# ML estimates for materials that may not exist (not first-principles results)

formula & theory & remark & energy of formation per atom [eV atom⁻¹] \\
\hline
a-Al-Si-Sr-O (cation ratio Al:Si:Sr = 53:30:17) & ML-r²SCAN & a learned potential made the glass & -3.13 \\
amorphous Si60Y37Ti3 oxynitride with 26% N & ML-r²SCAN & a learned potential made the glass & -2.74 \\
amorphous arsenic-antimony (57 at.% As and 43 at.% Sb) & ML-r2SCAN+D3 & a learned potential made the glass & 0.01 \\
amorphous Si49Y43Ti8 oxynitride with 23% N & ML-r²SCAN & a learned potential made the glass & -2.86 \\